# Predictions of a model fitted to DFT for possibly hypothetical materials

| Crystal | Space group | System | Method | Remark | Result |
|---|---|---|---|---|---|
| a-MgO-Ta2O5-SiO2-HfO2 (molar ratio 61:13:15.8:10.2) | - | - | ML-r2SCAN+rVV10 | a learned potential made the glass | ρ 5.38 g/cc |
| Ba3(BO3)P | P63/mmc | Be on B's site | ML-DD-RSH-CAM | further charges may be stable | transition level ε(0/-) measured from the VBM 0.31 eV |
| Cu1 Ga1 O8 W2 | C2/c | (010) surface | ML-DFT-r2SCAN | - | ionization energy 5.19 eV |
| Nb1 O4 Sc1 | P2/c | neutral Nb-site vacancy (V_Nb), at the Nb-rich extreme | ML-DFT-r2SCAN | - | defect formation energy 15.25 eV |
| ZrBi on 3C-SiC(001) | - | - | ML-r2SCAN with HSE06 band edges | this method failed a lab check | Schottky barrier Φn 0.32 eV |
| Ba2 Ni1 | I4/mmm | (112) surface | ML-DFT-r2SCAN | - | adsorption energy of OH calculated with the r²SCAN functional -2.10 eV |
| As4 Cd4 F3 H1 Mn1 O17 V3 | P1 | - | ML-r2SCAN+U | - | bulk modulus B 75 GPa |
| In(001)–ML MoS2 interface | - | - | ML-r2SCAN+rVV10 | - | rigid work of separation 0.43 J m⁻² |
| Ca2 Ir7 Pd2 Sr1 | P1 | - | ML-DFT-r2SCAN | - | unscreened plasma frequency 3.09 eV |
| Ir1 Nb1 | Pm-3m | - | ML-DFT-PBEsol | - | shear modulus G 69 GPa |
| In2 S2 Se1 | I4_1md | (100) surface, from the bulk band edges | ML-DFT-HSE06 | - | ionization energy 6.39 eV |
| NiSi2(111)–ML MoTe2 interface | - | - | ML-r2SCAN+rVV10 with HSE06 band edges | this method failed a lab check | Schottky barrier Φn 0.61 eV |
| β-Ga2O3(-201) contacted by Ir2Si | - | - | ML-r2SCAN with HSE06 band edges | this method failed a lab check | Schottky barrier Φn 0.12 eV |
| C9H8Cl3NS2 | P-1 | - | ML-DFT-HSE06 | - | predicted bandgap 3.20 eV |
| RbTiI3 | P1 | - | ML-DFT-HSE06 | - | predicted bandgap 2.39 eV |
| In1 P1 S3 Zn3 | R3m | (0001) surface | ML-r2SCAN+rVV10 | - | ionization energy 5.76 eV |